Estimated by a model fitted to DFT

Calculations on rhombohedral B(01-12) grown on InSe(0001) (P6<sub>3</sub>/mmc) with ML-predicted r2SCAN+rVV10 yield a W<sub>sep</sub> of 1.9 J/m2.
Calculations on cubic SrHg(100) grown on tetragonal ZnSnAs<sub>2</sub>(100) with ML-predicted r2SCAN+rVV10 (remark: this method failed a lab check: work of separation) yield a W<sub>sep</sub> of 1.71 J/m2.